Values estimated by a neural network for real and hypothetical materials (not first-principles results)

Formula & Symmetry & System & Method & Remark & Result \\
\hline
monoclinic Sr$_{2}$Fe$_{18}$SbWO$_{21}$F$_{6}$ & C2/c & - & ML-r2SCAN+U and HSE06 & - & total infrared intensity 17667 km/mol \\
MgMnGe & Pnma & - & ML-r2SCAN meta-GGA & - & resistivity–mean free path product (ρλ) 54.0 ×10⁻¹⁶ Ω m² \\
orthorhombic Sc$_{2}$Ir$_{3}$AuSi$_{4}$ & Pmmn & - & ML-r2SCAN meta-GGA & - & predicted band gap including spin-orbit coupling 0.00 eV \\
monoclinic zinc oxysulphate & P2$_{1}$/m & Al substitutional on Zn, in the growth that favours it most & ML-r2SCAN with HSE06 band edges & further charges may be stable & E$_{f}$(q = +1, E$_{F}$ = E$_{VBM}$) -2.37 eV \\